| Compound | Space group | System | Functional | Defect formation energy [eV] |
|---|---|---|---|---|
| AlCu2BiS4 | I-42m, tetragonal | neutral sulfur vacancy, S-rich growth conditions | ML-r2SCAN+rVV10 | 2.23 |